Estimated by a model fitted to DFT

fcc Co(111) with a tetragonal NbPd3(112) overlayer by surrogate r2SCAN+rVV10 → work of separation 3.9 J/m²